| crystal | symmetry | case | functional | remark | result |
|---|---|---|---|---|---|
| MgCdZn2Se4 | I-42m | (001) surface | ML-r2SCAN meta-GGA | - | surface energy 0.53 J m⁻² |
| Sr6Zn2WS2O17 | P-1, no. 2 | - | ML-r2SCAN meta-GGA | - | high-frequency relative permittivity 3.78 |
| Ca7Sb2C5 | R-3m | (01-18) surface | ML-r2SCAN meta-GGA | - | electron work function 2.80 eV |
| WTe2 | P63/mmc | interstitial W | ML-HSE06 hybrid DFT | further charges may be stable | charge-state transition level (0/1-) referenced to the VBM 1.14 eV |
| Ra2YPuO6 | Fm-3m, no. 225 | - | ML-r2SCAN+rVV10 | - | static dielectric constant 22.3 |
| TiIr4Rh2Ge | P4/mmm | - | ML-r2SCAN meta-GGA | - | plasma energy 4.63 eV |
| NbSi6Tc2(010) slab | Cmcm, no. 63 | - | ML-r2SCAN meta-GGA | - | electron work function 4.40 eV |
| non-crystalline Te-Sb-In (31 at.% Sb and 21 at.% In, balance Te) | - | - | ML-r2SCAN with HSE06's shift | a learned potential made the glass; this method failed a lab check | predicted Tauc gap energy ET 0.45 eV |
| Na3La2NpTlO20 | P1, no. 1 | - | ML-r2SCAN meta-GGA | - | high-frequency relative permittivity 3.45 |
| TlSc3(BO3)4 | R32, no. 155 | - | ML-HSE06 hybrid DFT | - | formation energy from the elements -2.74 eV atom⁻¹ |
| MgCu15Pb4 | P4/mmm, no. 123 | - | ML-r2SCAN meta-GGA | - | plasma energy ħω_p (r2SCAN) 5.86 eV |
| Eu4Mg3H14 | P-62m, no. 189 | - | ML-r2SCAN meta-GGA | - | valence-band hole effective mass 13.7 m_0 |
| Fm-3m InTe(100) on Fd-3m Si(100) | - | - | ML-r2SCAN+rVV10 | this method failed a lab check | W_sep 1.32 J m⁻² |
| PbZrO3/NaSbO3 heterostructure, coherently strained to (001)-oriented KTaO3 | - | - | an ML model of a dielectric-dependent hybrid + SOC | this method failed a lab check | conduction-band edge of NaSbO3 above that of PbZrO3 -1.81 eV |
| ScPt on 3C-SiC(110) | - | - | ML-r2SCAN meta-GGA | - | interface energy E_int 1.62 J m⁻² |
| non-crystalline hafnium lanthanum zinc oxide (Hf0.76La0.13Zn0.11O1.825) | - | - | ML-r2SCAN meta-GGA | a learned potential made the glass | static dielectric constant 19.8 |